Machine-learning estimates, not calculations

Within ML-estimated HSE06, a vacancy on the N sublattice and substitutional Te on the N site on neighbouring sites in β-Si3N4 is found to have a binding energy (positive if they attract) (Te_N(+1) + v_N(-1) → Te_N–v_N(0)) of 2.25 eV.